Surrogate-model predictions

{"compound": "Pb(111)/PbF2(111) stack", "method": "ML-r2SCAN+rVV10", "remark": "this method failed a lab check: a work of adhesion's change between two substrates", "work of separation (WoS) [J/m2]": 0.4}
{"compound": "F-43m InSb(110) on R-3m SrCN2(01-12)", "method": "ML-r2SCAN+rVV10", "work of interfacial separation [J/m2]": 0.3}
{"compound": "CaHBr(001) deposited on cubic HfO2(110)", "method": "ML-r2SCAN+rVV10", "work of interfacial separation [J/m2]": 0.3}
{"compound": "Ir(110) deposited on Rh(100)", "method": "ML-r2SCAN+rVV10", "work of interfacial separation [J/m2]": 5.2}
{"compound": "CuS(0001) deposited on Ga3PO7(11-20)", "method": "ML-r2SCAN+rVV10", "remark": "this method failed a lab check: work of separation", "work of interfacial separation [J/m2]": 1.2}
{"compound": "CuAu(101)/Co-terminated CoSi(111) stack", "method": "ML-r2SCAN+rVV10", "remark": "this method has passed no lab check, and failed one on pairs that react", "work of separation (WoS) [J/m2]": 2.5}
{"compound": "Fm-3m Au(111) on P-3m1 La2O3(01-11)", "method": "ML-r2SCAN+rVV10", "remark": "this method failed a lab check: work of separation", "work of interfacial separation [J/m2]": 0.9}
{"compound": "Cu15Si4(100) deposited on MnAl(001)", "method": "ML-r2SCAN+rVV10", "work of interfacial separation [J/m2]": 3.5}
{"compound": "Pmc21 ScAlN2(110) [wurtzite (10-10)] on Pnma Sr3SiO(100)", "method": "ML-r2SCAN+rVV10", "work of interfacial separation [J/m2]": 1.5}
{"compound": "ZrC(100) deposited on SrCaSi(100)", "method": "ML-r2SCAN+rVV10", "remark": "this method failed a lab check: work of separation", "work of interfacial separation [J/m2]": 1}
{"compound": "NdRhO3(100) deposited on LaTaO4(100)", "method": "ML-r2SCAN+rVV10", "work of interfacial separation [J/m2]": 1.6}
{"compound": "YZn(111) deposited on V(110)", "method": "ML-r2SCAN+rVV10", "work of interfacial separation [J/m2]": 3.3}
{"compound": "SrNb4O6(001) deposited on ThNi2(0001)", "method": "ML-r2SCAN+rVV10", "work of interfacial separation [J/m2]": 1.7}
{"compound": "Nb2B3(010) deposited on Ni5Ge3(100)", "method": "ML-r2SCAN+rVV10", "work of interfacial separation [J/m2]": 4.7}
{"compound": "LaMg(110) deposited on AuSn4(010)", "method": "ML-r2SCAN+rVV10", "work of interfacial separation [J/m2]": 1.9}
{"compound": "P42/mnm IrO2(110) on Cmcm ZrSi2(001)", "method": "ML-r2SCAN+rVV10", "work of interfacial separation [J/m2]": 3.6}
{"compound": "Mg(0001)/BaSO4(100) stack", "method": "ML-r2SCAN+rVV10", "remark": "this method failed a lab check: a work of adhesion's change between two substrates", "work of separation (WoS) [J/m2]": 0.6}
{"compound": "Ti3B4(001) deposited on Nb2GaC(0001)", "method": "ML-r2SCAN+rVV10", "work of interfacial separation [J/m2]": 3.7}
{"compound": "cubic TaN(100) deposited on V8N(100)", "method": "ML-r2SCAN+rVV10", "work of interfacial separation [J/m2]": 4.2}
{"compound": "WC(11-20) deposited on Pd2B(010)", "method": "ML-r2SCAN+rVV10", "work of interfacial separation [J/m2]": 3.1}
{"compound": "Al(100) deposited on CuSe2(101)", "method": "ML-r2SCAN+rVV10", "work of interfacial separation [J/m2]": 1.6}
{"compound": "SrCl2(110) deposited on Lu2Ti2O7(100)", "method": "ML-r2SCAN+rVV10", "work of interfacial separation [J/m2]": 0.9}
{"compound": "Cu3Ge(001) deposited on ZrPtGe(100)", "method": "ML-r2SCAN+rVV10", "work of interfacial separation [J/m2]": 3.5}
{"compound": "CdCN2(01-12) deposited on Ta3N5(110)", "method": "ML-r2SCAN+rVV10", "work of interfacial separation [J/m2]": 1.3}
{"compound": "NbSe3(001) deposited on Rb2Te(110)", "method": "ML-r2SCAN+rVV10", "remark": "this method failed a lab check: work of separation", "work of interfacial separation [J/m2]": 0.4}
{"compound": "SrMg2N2(0001) deposited on HfGeTe4(010)", "method": "ML-r2SCAN+rVV10", "work of interfacial separation [J/m2]": 0.3}
{"compound": "Fm-3m LiH(100) on I4/mmm La2O2Te(103)", "method": "ML-r2SCAN+rVV10", "work of interfacial separation [J/m2]": 0.4}
{"compound": "Rb2PtS2(011) deposited on c-BN(110)", "method": "ML-r2SCAN+rVV10", "work of interfacial separation [J/m2]": 0.5}
{"compound": "MgAg(110) deposited on Ca3PN(110)", "method": "ML-r2SCAN+rVV10", "remark": "this method failed a lab check: work of separation", "work of interfacial separation [J/m2]": 1}
{"compound": "Pm-3m Cu3Au(111) on P63/mmc Ru(0001)", "method": "ML-r2SCAN+rVV10", "work of interfacial separation [J/m2]": 4.1}
{"compound": "Pa-3 PdAs2(111) on P-6m2 MoC(10-10)", "method": "ML-r2SCAN+rVV10", "work of interfacial separation [J/m2]": 2.6}
{"compound": "In(101) on Ti2N(101) (anti-rutile structure)", "method": "ML-r2SCAN+rVV10", "remark": "this method has passed no lab check, and failed one on pairs that react", "work of separation (WoS) [J/m2]": 2.5}